At the ML-HSE06 level, Y₂MgSe₄ in No. 62 shows a predicted band gap of 2.9 eV. According to ML-r2SCAN+rVV10 with HSE06 band edges, Ba₄Ta₂O₉(0001) grown on tantalum(V) nitride (001) has a valence offset (film less substrate) of -2.2 eV. According to ML-r2SCAN, BaNi2Ga3 in Cmcm (remark: without LO-TO splitting) has a highest zone-center phonon of 276 cm⁻¹. According to ML-r2SCAN, the amorphous zirconia–crystalline Sr₃Mo interface (remark: a learned potential made the glass; this method failed a lab check) has an effective work function of 3.5 eV. At the ML-r2SCAN+rVV10 and HSE06 level, MgF₂ (magnesium fluoride) in No. 14 shows an electronic permittivity of 1.9. At the ML model of the study of adsorption in HSE06 (starting from r2SCAN's structures) level, the (110) surface of SrSnTe₃ in No. 62 shows an adsorption energy of H by HSE06 of 0.3 eV. According to an ML model of a dielectric-dependent hybrid + SOC, the barium titanate/lead hafnate heterojunction, coherently strained to (001)-oriented SrHfO₃ (remark: this method failed a lab check) has a hole barrier from the first layer into the second of -0.4 eV. At the ML-r2SCAN+rVV10 level, Sr₂RhSb₂ in No. 12 shows a plasma frequency of 2.6 eV.